These calculated values have been blurred a little, so none is exact

1. monoclinic hafnium oxide, C–H complex (C_O–H_i): approximate HSE06 (remark: C_O–H_i(+5) may not be converged) pairing energy ((C_O–H_i)^5+ from C_O^4+ + H_i^+, positive if bound) -0.14 eV
2. h-BN [P63/mmc], C on B's site next to a vacancy of B: approximate HSE06 (remark: v_B can rearrange into a lower defect) pairing energy ((C_B–V_B)^2- from C_B^0 + V_B^2-, positive if bound) 2.74 eV
3. monoclinic gallium oxide, Li–Si complex (Li_Ga–Si_Ga): approximate HSE06 pairing energy ((Li_Ga–Si_Ga)^0 from Li_Ga^- + Si_Ga^+, positive if bound) 0.32 eV
4. monoclinic zirconia, Ge–Ti complex (Ge_Zr–Ti_Zr): approximate HSE06 (remark: the host may rearrange around Ge_Zr–Ti_Zr(+2)) pairing energy ((Ge_Zr–Ti_Zr)^2+ from Ge_Zr^+ + Ti_Zr^+, positive if bound) -0.08 eV